Estimates, from a fitted model

Columns: ML-estimated bulk modulus B [GPa]; ML-estimated formation enthalpy [eV atom⁻¹]; ML-estimated elastic modulus [gigapascals]; ML-estimated highest Raman-active frequency [cm-1]; ML-estimated rigidity modulus [GPa]
LiSc0.06Cr4In0.94O8: 187 -2.34 181 710 72
C2GeHf3: 201 -1.00 304 630 125
Hf2.25Zr0.75N4: 228 -1.82 344 720 145
Cr2InAgMoO8: 144 -1.92 140 820 54
Eu3NdO6: 132 -3.52 148 580 57
N6Nd8S7: 93 -1.92 112 610 44.3
Mg5Al2O12: 159 -2.59 243 860 96
Fe3Se: 100 -0.09 101 310 36.2
Ba0.57Hg0.43Se: 36.4 -1.43 46.9 200 18.0
LaO22P7Sb2: 44.4 -2.40 69 1200 28.5
C2Os3: 397 0.10 487 640 206
Cr2W: 245 0.05 324 350 127
EuGe2Rh2: 91 -0.88 132 270 52
B4Ca: 153 -0.44 246 1200 104
AlCuSb2: 64 -0.18 65 270 25.0
LaNi2PSn (space group I4/mmm): 113 -0.85 138 310 52